Output of a DFT surrogate for real and hypothetical materials.

Calculations on TiTlGa4WO12 [P312] with ML-r²SCAN+U yield an effective mass of holes of 3.6 m0.
Calculations on Cd2NiFe2O6 [C2/m] with ML-r²SCAN+U yield an effective mass of holes of 2.24 m0.
Calculations on Ba4GdNbO8 [Cmmm] with ML-r2SCAN meta-GGA yield an effective mass of holes of 2.81 m0.
Calculations on Cd4FeBiAs4O17 [P1] with ML-r2SCAN meta-GGA yield an effective mass of holes of 7.6 m0.
Calculations on Mg2TiV2IrO12 [P42nm] with ML-r²SCAN+U yield an effective mass of holes of 2.70 m0.
With ML-HSE06 with spin-orbit coupling where it matters, averaged at 300 K, over all directions, we obtain for ordered CuAlTe1.5S0.5 [C2] (carriers: holes) a HSE06 mean hole effective mass m_h* of 0.51 m0.
With ML-r²SCAN+rVV10, we obtain for ordered Mg0.25Zn0.75Te0.25S0.75 [R3m] an effective mass of holes of 0.61 m0.
Calculations on Mn2Fe(TaO4)3 [C2/c] with ML-r²SCAN+U yield an effective mass of holes of 5.4 m0.
With ML-r²SCAN+U+rVV10, we obtain for ordered Sr0.5Ca0.5MgCuF6 [Cm] an effective mass of holes of 26.1 m0.
Calculations on Na2TcH9 [P-62m] with ML-r2SCAN meta-GGA yield an effective mass of holes of 4.5 m0.
Calculations on Na2AgPS4 [P21/m] with ML-r2SCAN meta-GGA yield an effective mass of holes of 1.22 m0.
Calculations on LaAgPBr [I41/a] with ML-r²SCAN+rVV10 yield an effective mass of holes of 1.16 m0.
With ML-r2SCAN meta-GGA, we obtain for Cs2In(N3)4 [P21/c] an effective mass of holes of 14.3 m0.
With ML-r2SCAN meta-GGA, we obtain for MgPb2F6 [C2/c] an effective mass of holes of 3.9 m0.
Calculations on CsKH2 [R-3m] with ML-r²SCAN+rVV10 yield an effective mass of holes of 1.07 m0.
Calculations on MoTe3O12 [P21] with ML-r²SCAN+rVV10 yield an effective mass of holes of 5.8 m0.